Machine-learning estimates, not calculations

{"formula": "I-4 Zr3Te(100) on Pm-3m YPd3(100)", "xc": "ML-estimated r2SCAN+rVV10", "work of separation [J/m2]": 3.42}
{"formula": "film of Cmcm YGe3 (010) on I41/amd YSi2 (001)", "xc": "ML-estimated r2SCAN+rVV10", "work of separation [J/m2]": 2.48}
{"formula": "film of I4/mmm Pt2Si (112) on P63/mmc Zn (10-10)", "xc": "ML-estimated r2SCAN+rVV10", "work of separation [J/m2]": 2.43}
{"formula": "film of P63/mcm Hf5Al3N (10-11) on F-43m BAs (110)", "xc": "ML-estimated r2SCAN+rVV10", "remark": "this method failed a lab check: work of separation", "work of separation [J/m2]": 2.58}
{"formula": "film of Cmcm Nb2B3 (010) on Fm-3m Rh (111)", "xc": "ML-estimated r2SCAN+rVV10", "work of separation [J/m2]": 5.21}
{"formula": "film of Pnma CaZrO3 (100) on Fd-3m Ge (110)", "xc": "ML-estimated r2SCAN+rVV10", "work of separation [J/m2]": 1.39}
{"formula": "Im-3m Cr(100) on I4/mmm BaO2(001)", "xc": "ML-estimated r2SCAN+rVV10", "remark": "this method failed a lab check: work of separation", "work of separation [J/m2]": 4.54}
{"formula": "P63/mmc Ti3AlC2(0001) on Pm-3m NiAl(111)", "xc": "ML-estimated r2SCAN+rVV10", "work of separation [J/m2]": 4.29}